Neural-network predictions for real and hypothetical materials (not simulated directly)

Calculations on monolayer MoSi2N4 in contact with VN(100) with ML-r²SCAN+rVV10 yield a unrelaxed work of separation of 0.44 J/m². Calculations on cobalt replacing cadmium in Na2CdSiTe2S2 [C2] with ML-r²SCAN+rVV10 with HSE06 band edges (remark: further charges may be stable) yield a transition level above valence band (+1/0) of 0.16 eV. With ML-r²SCAN with hybrid band edges, we obtain for amorphous Er0.6Ta0.4O1.9 on GaN (remark: a learned potential made the glass; this method failed a lab check; 4f levels left out) an electron barrier of 1.63 eV. Calculations on Ti3Tc2Tl [P4/mmm] with ML-r2SCAN yield an estimated band gap of 0.00 eV. With ML-r2SCAN, we obtain for Ca(CN2)Se [Cmcm] a static dielectric constant of 9.1. With ML-r²SCAN+rVV10, we obtain for melt-quenched amorphous Ta23.3Zr6.2O70.5 (remark: a learned potential made the glass) a density of 7.22 g/cm³. Calculations on a neutral oxygen monovacancy in SrMo3O10 [P21/c] (O-rich limit) with ML-r2SCAN yield a formation energy of 3.00 eV. Calculations on Y8Mg [I4/mmm] with ML-r2SCAN yield an estimated band gap of 0.00 eV. Calculations on CuMg2(PO4)2 [P21/c] with ML-r²SCAN+U and HSE06 yield an electronic permittivity of 2.72. With ML-r²SCAN with HSE06 band edges, we obtain for H-terminated diamond(001) contacted by RhSn (remark: this method failed a lab check) an electron barrier of 4.91 eV. Calculations on Bi4Se3S3 [Pmc21] (at 300 K) with ML-r2SCAN yield an isotopically pure lattice thermal conductivity of 0.96 W/(m K). With an ML model of a dielectric-dependent hybrid + SOC, we obtain for LaScO3/La0.5Y0.5ScO3 on a (001) SrTiO3 substrate (remark: this method failed a lab check) a hole barrier from the first layer into the second of 0.01 eV.